EuF9Ni3 has an ML-estimated highest phonon frequency that is 600 cm⁻¹.